# Surrogate-model predictions

Tl2FeH4 (space group Cmcm) by ML-r²SCAN → shear modulus G 11.5 GPa
Ca4La2Cu9Sb3Se3 (space group I4/m) by ML-r²SCAN → shear modulus G 35.7 GPa
Sr3Au3Zn (space group Imm2) by ML-r²SCAN → shear modulus G 17.5 GPa
La5CuNi3 (space group P63/mcm) by ML-r²SCAN → shear modulus G 12.6 GPa
Na2Ba2O3 (space group C2/m) by ML-r²SCAN → shear modulus G 27.2 GPa
MoRhPd2 (space group R3m) by ML-r²SCAN → shear modulus G 88 GPa
Th2B3Si (space group Fmmm) by ML-r²SCAN → shear modulus G 127 GPa
RbZn8Co15MoWS36 (space group R-3m) by ML-r²SCAN → shear modulus G 42.1 GPa
IrMnAs (space group P4/nmm) by ML-r²SCAN → shear modulus G 56 GPa
Zn3In2P4 (space group I-42m) by ML-r²SCAN → shear modulus G 40.7 GPa
LiMgScSO6 (space group P1) by ML-r²SCAN → shear modulus G 60 GPa
CaAu2ZnAl (space group P4/m) by ML-r²SCAN → shear modulus G 18.0 GPa
Rb2AlH4F (space group P4/mmm) by ML-r²SCAN → shear modulus G 15.9 GPa
K2Mg5Ca3 (space group I4/mmm) by ML-r²SCAN → shear modulus G 8.3 GPa
Zr3TiCo3Si5 (space group P-31m) by ML-GGA-PBEsol → shear modulus G 105 GPa
BaCaLa2 (space group P4mm) by ML-r²SCAN → shear modulus G 9.8 GPa